- orthorhombic Rb5CuO3 (#71): ML-r2SCAN+rVV10 (remark: without LO-TO splitting) highest-frequency Γ mode without LO–TO splitting 620 cm^-1
- triclinic La3NdZrSi4N6O7 (#2): ML-r²SCAN (remark: without LO-TO splitting) highest-frequency Γ mode without LO–TO splitting 1014 cm^-1
- orthorhombic SrSb2O6 (#62): ML-r2SCANh (remark: without LO-TO splitting) highest-frequency Γ mode without LO–TO splitting 802 cm^-1
- monoclinic NaCrHfS4 (#10): ML-r²SCAN (remark: without LO-TO splitting) highest-frequency Γ mode without LO–TO splitting 349 cm^-1